A fitted model's guesses for materials that may not exist (not calculations).

We ran ML-r2SCAN+rVV10 on silica(100) (P4<sub>1</sub>2<sub>1</sub>2) with a rhombohedral AgScO<sub>2</sub>(11-20) overlayer (remark: this method failed a lab check) and found that its work of separation is 2.4 J m⁻².
We ran ML-r2SCAN+rVV10 on tetragonal barium titanate (110) with a c-BN(110) overlayer (remark: this method failed a lab check) and found that its work of separation is 1.4 J m⁻².
We ran ML-r2SCAN+rVV10 on fcc copper(111) with a tetragonal tellurium dioxide (110) overlayer (remark: this method failed a lab check) and found that its work of separation is 1.0 J m⁻².
When hexagonal nickel antimonide (10-10) with a cubic zinc sulfide (110) overlayer is calculated with ML-r2SCAN+rVV10 (remark: this method failed a lab check), the work of separation is 0.5 J m⁻².
We ran ML-r2SCAN+rVV10 on P-3m1 TiS2(0001) on Pna21 CdP2(110) (remark: this method failed a lab check) and found that its work of separation is 0.5 J m⁻².
When tetragonal Sm<sub>2</sub>O<sub>2</sub>Te(101) with a cubic strontium selenide (100) overlayer is calculated with ML-r2SCAN+rVV10 (remark: this method failed a lab check), the work of separation is 0.8 J m⁻².
We ran ML-r2SCAN+rVV10 on rhombohedral aluminum carbide (0001) with an orthorhombic InGaN<sub>2</sub>(100) [wurtzite (11-20)] overlayer (remark: this method failed a lab check) and found that its work of separation is 1.8 J m⁻².
When tetragonal strontium disulfide (112) with a zircon-type hafnium silicate (100) overlayer is calculated with ML-r2SCAN+rVV10 (remark: this method failed a lab check), the work of separation is 1.1 J m⁻².
When L12 HfIr<sub>3</sub>(110) with a cubic MgAg(110) overlayer is calculated with ML-r2SCAN+rVV10 (remark: this method failed a lab check), the work of separation is 3.6 J m⁻².
We ran ML-r2SCAN+rVV10 on zircon-type calcium chromate (100) with a cubic Ni<sub>3</sub>Ge(100) overlayer (remark: this method failed a lab check) and found that its work of separation is 1.5 J m⁻².
When orthorhombic calcium titanate (100) with a cubic HfW<sub>2</sub>(110) overlayer is calculated with ML-r2SCAN+rVV10 (remark: this method failed a lab check), the work of separation is 2.6 J m⁻².
We ran ML-r2SCAN+rVV10 on cubic cadmium sulfide (110) with a cubic titanium nitride (100) overlayer (remark: this method failed a lab check) and found that its work of separation is 0.7 J m⁻².